Machine-learning estimates, not calculations

formula  space group  case  theory  remark  result
β-Si3N4  -  Mn substituting for Si next to substitutional In on the Si site  surrogate HSE06  shallow levels aren't counted  0/-1 charge-state transition energy above the VBM 1.85 eV
wurtzite GaN  -  Sb on Ga's site next to interstitial Mn  estimated HSE06  shallow levels aren't counted  transition level above valence band (+3/+2) 1.29 eV
beta-Ga2O3  C2/m  Mo on Ga's site next to Zr on Ga's site  surrogate HSE06  -  binding energy for E_F pinned at the host's own trapped hole's level -1.79 eV
4H-SiC  -  N_i-Na_i pair  ML-predicted HSE06  shallow levels aren't counted  energy of the +2/+1 transition above the valence band top 0.45 eV
baddeleyite-type HfO2  -  substitutional Se on the O sublattice beside F replacing an O atom  ML-estimated HSE06  shallow levels aren't counted  transition level above valence band (+5/+3) 0.93 eV
w-AlN  -  Ag on Al's site next to C on Al's site  ML-HSE06  shallow levels aren't counted  thermodynamic charge transition level (-1/-3) from the valence band 4.97 eV
α-Al2O3  -  Sn substituting for Al next to interstitial Cr  surrogate HSE06  -  fixed-charge binding energy (q = +4) -1.39 eV
α-quartz SiO2  -  complex of a vacant Si site and interstitial H  surrogate HSE06  shallow levels aren't counted  depth of the +1/0 level below the CBM 5.58 eV
monoclinic ZrO2  P21/c  F at an interstitial site as a nearest neighbour of a single Mo atom replacing Zr  estimated HSE06  shallow levels aren't counted  +2/+1 ionization level above the VBM 0.67 eV
Si  Fd-3m  migration of interstitial Al, diamond-cubic, charge 0  ML-estimated HSE06  -  energy barrier for diffusion (excluding formation) 1.37 eV
cubic In2O3  -  P on In's site next to interstitial Na  ML-estimated HSE06  shallow levels aren't counted  transition level above valence band (+2/+1) 2.09 eV
sinoite (Si2N2O)  -  nearest-neighbour pair of interstitial K and substitutional Ba on the Si site  surrogate HSE06  shallow levels aren't counted  transition level above valence band (+1/0) 1.48 eV
BN  F-43m  B_N-Cl_N pair  ML-estimated HSE06  -  binding energy of the pair in charge state +1 1.79 eV
zinc-blende GaAs  F-43m  Ba on Ga's site next to Zn on Ga's site  ML-estimated HSE06  shallow levels aren't counted  thermodynamic charge transition level (0/-1) from the valence band 0.46 eV
fcc Pt  -  F on interstitial sites  surrogate r2SCAN  -  long-range migration barrier 1.11 eV
bixbyite scandia  Ia-3, No. 206  migration of the vanadium interstitial, 3+ charge state  ML-predicted DFT-HSE06  -  migration barrier 1.93 eV
zinc-blende SiGe  F-43m  Fe-on-Ge substitution and a vacancy on the Si sublattice side by side, an ordered alloy  ML-HSE06  -  binding energy of the pair in charge state -1 1.26 eV
HfZrO4  Pc  nearest-neighbour configuration of Sb substituting for Hf and W on the Hf sublattice, an ordered alloy  surrogate HSE06  shallow levels aren't counted  location of ε(+2/+1) above the valence band edge 3.34 eV
diamond  -  Cl_i defect directly beside one Be atom in place of a host C atom  estimated HSE06  -  binding energy (positive if they attract) (Be_C(-1) + Cl_i(+1) → Be_C–Cl_i(0)) 4.21 eV
zircon-type HfSiO4  -  Ta on the Hf sublattice adjacent to Sr at a site normally held by Si  surrogate HSE06  shallow levels aren't counted  +1/0 level, VBM-referenced 1.67 eV
wurtzite ZnO  -  complex of F in place of one O atom and Ge in place of one Zn atom  ML-HSE06  shallow levels aren't counted  transition level above valence band (+3/+1) 1.52 eV
InP  F-43m  interstitial Cr [+2], zinc-blende  surrogate HSE06  -  migration barrier 0.99 eV